Estimates, from a fitted model

Columns: ML-estimated energy gap [eV]; ML-estimated bulk modulus [GPa]; ML-estimated heat of formation [eV/atom]; ML-estimated average volume per atom [Å³/atom]
Ba2Tl2ZrSe5: 1.40 32.7 -1.51 30.5
Li9NbGe4N10: 3.32 91 -0.69 10.67
VLu0.24Tb0.76O4: 3.55 131 -3.17 13.45
La4InAsSe9: 1.57 51 -1.66 26.8
Mn2TlCrSe4: 0.94 41.1 -0.69 22.8
Mg0.1Ni0.9O: 3.86 190 -1.42 9.19
Ho2GeMnTeS5: 1.74 52 -1.42 23.1
Cs2Zn3S4: 3.98 31.2 -1.22 25.8
Bi1.84Ge0.16S3: 1.33 39.1 -0.35 24.9
Ca2ZnP2: 1.85 59 -1.08 22.4
AsS11Ta2Tl3: 1.81 23.7 -0.57 24.8
Be0.5Zn0.5Sb2: 0.61 52 -0.08 26.8
Li2Se2O5 (P21/c): 5.04 29.9 -1.48 13.21
GaCuO1.94S0.06: 2.39 173 -1.59 11.50
NaYTe2 (R-3m): 2.31 31.0 -1.52 31.4
Mn0.9Ni0.1N: 0.68 166 -0.41 9.65